ML estimates for possibly hypothetical materials (not calculations).

rhombohedral CrMoN$_{2}$ in R3m | ML-r²SCAN | interband ε$_{2}$ at 2 eV 18.0
monoclinic Sr$_{2}$AsScO$_{6}$ in P2$_{1}$/c | ML-r²SCAN | birefringence 0.005
monoclinic BaY$_{4}$S$_{5}$ in C2/m | ML-r²SCAN | elastic tensor component C$_{11}$ 137 GPa
monoclinic C$_{15}$H$_{18}$N$_{2}$O$_{4}$S in P2$_{1}$/c | ML-r²SCAN+rVV10 | minimum lattice thermal conductivity κ$_{min}$ 1.04 W/(m K)
tetragonal Mg$_{14}$MnVO$_{16}$ in P4/mmm | ML-HSE | birefringence 0.013
interface between Ni (001) and KCl (110) | ML-r²SCAN+rVV10 (remark: this method failed a lab check) | adhesion work (no more than twice the surface energy of the metal) 0.64 J/m2
Ti3GeO8 in P4/nmm | ML-r²SCAN | E$_{b}$ (electron polaron) 214 meV
CrLaO4F in No. 12 | ML-r²SCAN shifted to the HSE06 gap | n$_{∞}$ 1.91